At the ML-DFT (r2SCAN) level, monoclinic Zn$_{2}$Al$_{2}$Te$_{5}$ (P2$_{1}$) shows an electron effective mass m* of 0.48 m0.

According to ML-DFT (r2SCAN), CsNSeO3F4 (P-1) has an electron effective mass m* of 17.8 m0.

According to ML-r²SCAN+rVV10, Mg(NH3)2(BH4)2 (Pbcn) has an electron effective mass m* of 0.80 m0.

At the ML-DFT (r2SCAN) level, monoclinic K$_{2}$Y$_{4}$Cu$_{4}$Se$_{9}$ (C2/m) shows an electron effective mass m* of 0.64 m0.